Rough figures, taken from calculations and perturbed at random

We ran approximate hybrid DFT (HSE06) on S diffusing interstitially in zinc-blende GaP (net charge 0) and found that its migration barrier (in all three dimensions) is 0.61 eV. We ran approximate DFT (r2SCAN) on the In–vacancy pair moving on the Ge sublattice in diamond-cubic Ge (singly negative) (remark: At the lowest form or the saddle a carrier is only weakly bound, and spreads over much of the supercell) and found that its migration barrier (in all three dimensions) is 1.33 eV. We ran approximate DFT (r2SCAN) on Mo diffusing interstitially in rutile SnO2 (triply positive, unpaired electrons: 3) (remark: At the lowest form or the saddle a carrier is only weakly bound, and spreads over much of the supercell; If the spin changes on the way, to 1 unpaired electrons, the barrier in r2SCAN could be as low as 1.38 eV; If the spin changes on the way, to 1 unpaired electrons, the barrier in HSE06 could be as low as 1.51 eV) and found that its migration barrier (along [1 0 0]) is 1.48 eV. We ran approximate hybrid DFT (HSE06) on Pt diffusing interstitially in 4H-SiC (doubly positive) and found that its migration barrier (within the (0 0 1) plane) is 2.46 eV.